Learned estimates of DFT results for possibly hypothetical materials (not calculations).

compound	space group	case	functional	remark	result
gallium orthovanadate	I4₁/amd, No. 141	neutral O vacancy, O-rich	ML-r2SCAN+rVV10	-	formation energy 4.52 eV
BIT	Pc, No. 7	-	ML-r2SCAN+U	without LO-TO splitting	highest zone-center phonon frequency 831 cm-1